Estimates for ideal, clean interfaces

Nb3Sn(111)/GaS(0001) was studied in estimated r2SCAN+rVV10 (remark: this method failed a lab check: work of separation), where its work of separation equals 0.91 J/m².